{"formula": "CaRh2SnO6", "sg": "No. 146", "xc": "ML-r2SCAN meta-GGA", "static k value": 13}
{"formula": "SrBe5Se6", "sg": "C2/m", "xc": "ML-HSE06 hybrid DFT", "ε∞": 5.4}
{"formula": "Cu2CdGeSe4", "sg": "No. 8", "case": "Cd–Cu exchange defect, charge: 0", "xc": "ML-r²SCAN+rVV10", "formation energy of a pair of neighbouring anti-site defects [eV]": 0.2}
{"formula": "amorphous Sc0.7La0.3O1.5/SiGe stack", "xc": "ML-r²SCAN with hybrid band edges", "remark": "a learned potential made the glass; this method failed a lab check", "conduction band offset (CBO, barrier for electrons) [eV]": 2.2}
{"formula": "amorphous SiO2–crystalline Pt3Cu interface", "xc": "ML-r2SCAN meta-GGA", "remark": "a learned potential made the glass; this method failed a lab check", "gate electrode EWF [eV]": 5.2}
{"formula": "In0.3125Ga0.6875As0.75Sb0.25/Hg0.125Mg0.875S0.5625Se0.4375, (001) orientation, at the in-plane lattice constant of GaSb", "xc": "ML-HSE06+SOC", "remark": "this method failed a lab check", "valence band offset Ev(first layer) − Ev(second layer) [eV]": 1.8}
{"formula": "Hg0.5625Zn0.375Mg0.0625S0.625Se0.125Te0.25/InP, (001) orientation, at the in-plane lattice constant of GaAs", "xc": "ML-HSE06+SOC", "remark": "this method failed a lab check", "valence band offset Ev(first layer) − Ev(second layer) [eV]": 0.1}
{"formula": "Ba3W2O9", "sg": "No. 167", "case": "(0001) facet", "xc": "ML-r2SCAN meta-GGA", "IP [eV]": 5.5}
{"formula": "V2O3(SeO3)2", "sg": "No. 14", "case": "Br replacing O (Br_O), at the defect's most favorable μ limit", "xc": "ML-r²SCAN+rVV10 with HSE06 band edges", "remark": "further charges may be stable", "ΔHf (EF = E_VBM + Eg/2) [eV]": 0.9}
{"formula": "Hf2N2O", "sg": "No. 164", "case": "N vacancy (VN), at the defect's most favorable μ limit", "xc": "ML-r²SCAN with HSE06 band edges", "remark": "further charges may be stable", "ΔHf (EF = E_VBM + Eg/2) [eV]": 0.3}
{"formula": "Y4Co2In5", "sg": "P31m", "xc": "ML-r2SCAN meta-GGA", "ΔEf [eV atom⁻¹]": -0.4}
{"formula": "SiGe (78.125% Ge)/SiGe (31.25% Ge), (001) orientation, at the in-plane lattice constant of Si0.5Ge0.5", "xc": "ML-HSE06+SOC", "remark": "this method failed a lab check", "valence band offset Ev(first layer) − Ev(second layer) [eV]": 0.4}
{"formula": "non-crystalline 57.9Nb2O5-17.5Ga2O3-24.6ZnO (mol%)", "xc": "ML-r²SCAN+rVV10", "remark": "a learned potential made the glass", "formation energy per atom (E_form) [eV atom⁻¹]": -2.6}
{"formula": "Zr(10-10) [P63/mmc]/La2Si2O7(011) [P21/c]", "xc": "ML-r²SCAN+rVV10", "remark": "this method failed a lab check", "work of separation W_sep [J/m2]": 1.5}
{"formula": "KCrCdTe3", "sg": "P21/c", "case": "carriers: electrons", "xc": "ML-HSE06 with spin-orbit coupling where it matters, over all directions", "electron band mass [m_e]": 1.3}
{"formula": "C in Al at 900 K", "xc": "ML-r2SCAN meta-GGA", "grain-boundary segregation free energy ΔG_seg [eV]": -0.4}